# A fitted model's guesses for possibly hypothetical materials (not calculations)

## monoclinic Y2SiO5 (space group P21/c, no. 14), iron replacing yttrium (Fe_Y)
ML-r2SCAN with HSE06 band edges results
remark: further charges may be stable
acceptor level (0/1−) above Ev: 3.29 eV

## triclinic CuV2O6 (space group P-1, no. 2), (0 1 1) surface
ML-r2SCAN+U+rVV10 results
surface energy: 0.67 J m⁻²

## orthorhombic Ti3Sc2Ba3O12 (space group Cmm2, no. 35), oxygen-site vacancy (V_O)
ML-r2SCAN with HSE06 band edges results
remark: further charges may be stable
donor level (1+/0) above Ev: 3.86 eV

## rhombohedral Mg4GdNaTe5S (space group R-3m, no. 166)
ML-r²SCAN results
isotopically pure average lattice thermal conductivity at 300 K (r2SCAN, BTE): 2.81 W/(m K)

## tetragonal PtLi6O4 (space group P42/nmc, no. 137)
ML-r2SCAN+U results
remark: without LO-TO splitting
maximum zone-center phonon frequency (no LO-TO splitting): 698 cm⁻¹

## RbSeO3 (space group Pm-3m), (310) surface
ML-PBEsol results
work function: 4.84 eV

## trigonal CrCu2LaB2S6 (space group P-3, no. 147)
ML-HSE06 results
static relative permittivity: 12.1

## tetragonal Hf4Zr2Sc3B4Ir2 (space group P4/mbm, no. 127), (2 1 1) surface
ML-r²SCAN results
surface energy: 2.05 J m⁻²

## orthorhombic Sc8Mg2CaS15 (space group Cmc21, no. 36)
ML-r2SCAN+U results
estimated Eg: 1.64 eV

## crystalline SiAlN2/a-HfO2, interfacial oxygen 7 nm⁻²
ML-r²SCAN results
remark: a learned potential made the glass; this method failed a lab check
effective metal work function: 4.44 eV

## melt-quenched amorphous SiTaOxNy (Si:Ta = 91:9, O:N = 48:52)
ML-r2SCAN with HSE06's shift results
remark: a learned potential made the glass; this method failed a lab check
estimated Tauc band gap: 3.86 eV

## CsSr4N2Te3 (space group P4/mmm), (001) surface
ML-r²SCAN results
work function: 1.62 eV